Surrogate-model predictions:

compound; symmetry; case; functional; remark; result
GaRhH6; R-3; O on H's site; ML-DFT-HSE06; further charges may be stable; transition level above valence band (0/-1) 2.34 eV
rhombohedral Hf₃Ta₅C₈; R-3m, #166; -; ML-DFT-r2SCAN; -; plasma frequency 6.31 eV
monoclinic InGeSe₃; C2/m, #12; (001) slab, from the bulk band edges; ML-DFT-HSE06; -; ionization potential 5.87 eV
tetragonal Sc₄Ir₃Mg; I4/mmm, #139; (114) slab; ML-DFT-r2SCAN; -; work function 3.88 eV
trigonal CuCrTeO₆; P312, #149; -; ML-DFT-HSE06; -; predicted band gap 0.60 eV
In₀.₀₆₂₅Al₀.₆₂₅Ga₀.₃₁₂₅N/Al₀.₉₃₇₅In₀.₀₆₂₅N heterojunction grown on GaN(10−10); -; -; ML-HSE06 + spin-orbit coupling; this method failed a lab check; electron barrier from the first layer into the second 0.38 eV
Ir(111)/ML ZrSe₂ junction; -; -; ML-r2SCAN+rVV10 with HSE06 band edges; this method failed a lab check; electron barrier 0.47 eV
monoclinic Li₂At₄SnI₈; C2/m, #12; -; ML-DFT-HSE06; -; predicted band gap 1.54 eV